Estimated by a model fitted to DFT

| Formula | Functional | Separation work [J m⁻²] |
|---|---|---|
| ZrSi$_{2}$ (010) with a Ta$_{3}$S$_{2}$ (010) overlayer | surrogate r2SCAN+rVV10 | 1.52 |